Estimated by a model fitted to DFT

Formula	Theory	Work of separation W_sep [J/m²]
ZrH2(101) (I4/mmm) on Pm(0001) (P63/mmc)	estimated r2SCAN+rVV10	1.96